Estimates, from a fitted model

For each compound: ML-estimated bulk modulus B [GPa]; ML-estimated highest phonon frequency [THz]; ML-estimated polycrystalline Young's modulus [gigapascals]
Sr2CaCu2(BiS4)2 (I4/mmm) 51 9.7 68
Co0.91Mn0.09 165 8.3 212
rubidium strontium fluoride 42.7 9.7 55
MnNi3O2 156 13 132
AgS2O6 20.9 39 23.9
AuBiO3 90 19 96
ReHfB3 (P63/mmc, No. 194) 296 24 487
CoZn4 109 8.4 148
H3Pr 75 43 112
Hg2Br6 11.8 7.2 14.9
As5O4 16.3 21 27.4
YCeO3 141 16 168
LaOs (P-6m2, No. 187) 100 6.9 82
Ba2CaCu2Bi2O8 65 19 102
Fe0.85Co0.15 (Im-3m, No. 229) 161 9.3 203
Zn13O2 83 11 98